| formula | symmetry | system | functional | remark | result |
|---|---|---|---|---|---|
| C14Cl12Ga2N4S2 | P-1, no. 2 | - | ML-r²SCAN+rVV10 | - | estimated band gap 0.89 eV |
| ω-hafnium metal | - | dilute Si impurity | ML-r2SCAN | - | heat of solution from its element -0.58 eV |
| interface between osmium(0001) and niobium pentoxide (100) | - | - | ML-r²SCAN+rVV10 with HSE06 band edges | - | electron barrier 0.87 eV |
| β-Al1.5In0.5O3/β-Al0.75Ga1.25O3 heterojunction grown on β-Al0.75Ga1.25O3(010) | - | - | an ML model of a dielectric-dependent hybrid+SOC | this method failed a lab check | hole barrier from the first layer into the second -0.24 eV |
| AgBi2ScS5 | Cmc2_1, no. 36 | - | ML-r2SCAN | - | estimated band gap 1.25 eV |
| Li3Co4Al5 | P4/mmm | - | ML-r2SCAN | - | plasma frequency 3.45 eV |
| ruthenium metal | I-43m, no. 217 | dilute Si impurity | ML-r2SCAN | - | heat of solution from its element -0.72 eV |
| Zr in Al at 700 K | - | - | ML-r2SCAN | - | free energy of segregation to grain boundaries -0.43 eV |